a-Si-Ti-Al-O-N (cation ratio Si:Ti:Al = 67:18:15, N/(N+O) = 0.34) was studied in ML-DFT-r2SCAN (remark: a learned potential made the glass), where its E_form equals -2.26 eV per atom. Within ML-DFT-r2SCAN, HgSnF6 [Cm] is found to have a bulk elastic modulus of 30.6 GPa. Within ML-r2SCAN+rVV10, 1L-HfS2/CoSi2(110) is found to have a work of separation without relaxation of 0.53 J/m^2. ZnGa2Se4 [P-42m] was studied in ML-DFT-r2SCAN, where its formation energy from the elements equals -0.77 eV per atom. Within ML-r2SCAN with HSE06 band edges, Al on Be's site in Ag2BeSiSe4 [I-4] (in the growth that favours it most) (remark: further charges may be stable) is found to have a defect formation energy E^f for a mid-gap Fermi level of 0.57 eV. a-Si-Mg-O-N (cation ratio Si:Mg = 71:29, N/(N+O) = 0.2) was studied in an ML model of a learned potential, where its density (d) equals 2.60 g/cc. the GeSn (Sn content 3.125%)–SiGe (Ge content 40.625%) heterointerface, strained to GaAs (001) was studied in ML-HSE06 + SOC (remark: this method failed a lab check), where its conduction band offset (second layer relative to the first layer) equals -0.32 eV. BaRh2Si9 [C2/c] was studied in ML-DFT-r2SCAN, where its directionally averaged lattice thermal conductivity κl at 300 K for a monoisotopic composition (Peierls–Boltzmann equation, r2SCAN) equals 6.6 W/mK. Within ML-DFT-r2SCAN, Sr23S22(S2)2 [Pmmm] is found to have a bulk elastic modulus of 48.0 GPa. amorphous silicon tantalum yttrium oxide (Ta/(Si+Ta+Y) = 0.11, Y/(Si+Ta+Y) = 0.08) was studied in ML-DFT-r2SCAN (remark: a learned potential made the glass), where its E_form equals -2.98 eV per atom. Within ML-r2SCAN+rVV10 with HSE06 band edges, the point defect H(i) in Bi4(P2Se6)3 [P-1] (defect formation energy minimized over growth conditions) (remark: further charges may be stable) is found to have a defect formation energy E^f for a mid-gap Fermi level of 1.12 eV. Within ML-DFT-HSE06, the point defect Te(N) in Hf2N2Se [P6_3/mmc] (remark: further charges may be stable) is found to have a (+1/0) donor level above the valence band of 1.43 eV.